Rough figures, taken from calculations and perturbed at random.

[approximate HSE06 + spin-orbit coupling] The segregation energy with respect to a bulk site for the antimony impurity occupying silicon site 4 in plane 3, surrounded by 4 Si, at an amorphous Ti₀.₅₀Si₀.₅₀ contact on silicon (sample 14) is about -0.58 eV.
Within approximate DFT-r2SCAN, the metastable (-1/-2) CTL above the VBM for a Ge(La)-Y(La) pair in A-type lanthanum oxide (remark: Ge_La–Y_La(-1) has rearranged away from the named sites; the host may rearrange around Ge_La–Y_La(-1)) comes to 3.85 eV.
If you need the energy of vacancy formation for the gold–vacancy pair moving on the molybdenum sublattice in bcc molybdenum (Im-3m), approximate DFT-r2SCAN gives 3.05 eV.
For a V(O)-V(Si) pair in hafnon (hafnium silicate) (remark: v_O–v_Si(+2) can rearrange into a lower defect; the host may rearrange around v_O–v_Si(+2); the host may rearrange around v_O–v_Si(+1); v_O–v_Si can rearrange into a lower defect), we find the approximate DFT-HSE06 (+2/+1) CTL above the VBM to be about 1.39 eV.
Going by approximate DFT-r2SCAN, the interface segregation energy E_seg with respect to bulk Si for P in place of Ge or Si at the interface of Si0.5Ge0.5 on Si(001) (0.84×10¹⁴ per cm²) (remark: the alloy is an ordered stand-in) should be about 0.0 eV.
